Estimated by a model fitted to DFT

ML-predicted HSE06 run on HfO2 [Pca21], nearest-neighbor pair of a Cu atom at an interstitial site and Te at an O site (remark: shallow levels aren't counted) finished: ε(-1/-3) − E_V = 5.71 eV
surrogate HSE run on 4H-carborundum, vanadium in an interstitial position paired with H in an interstitial position (remark: shallow levels aren't counted) finished: (+/0) thermodynamic transition level above the valence band edge = 2.09 eV
ML-HSE06 run on monoclinic ZrO2, Sc in place of one Zr atom next to substitutional Sn on the Zr sublattice (remark: shallow levels aren't counted) finished: +1/0 thermodynamic level (from VBM) = 0.39 eV
surrogate HSE06 run on wurtzite GaN [P63mc], Cl on N's site next to Cl on N's site (remark: shallow levels aren't counted) finished: +2/0 level, VBM-referenced = 3.09 eV